Crystal, Symmetry, Functional, Predicted Eg [eV]
ordered GeSe0.5Te0.5, "Pmc2_1, orthorhombic", ML-evGW0, 0.77
Mg3AsS3, P63/m, ML-HSE06, 1.18
FrAg2S3, Cc, ML-HSE06, 0.00
Ni2OsWO8, I41md, ML-HSE06, 0.96